Surrogate-model predictions

Within ML-estimated HSE06, the P–Al complex (PHf–AlHf) in m-HfO$_{2}$ (remark: shallow levels aren't counted) is found to have a (2-/4-) defect level above the top of the valence band of 5.24 eV.

Within ML-HSE06, I on Si's site next to Nb on C's site in 4H-SiC (P63mc) (remark: shallow levels aren't counted) is found to have a (2+/+) defect level below the bottom of the conduction band of 1.29 eV.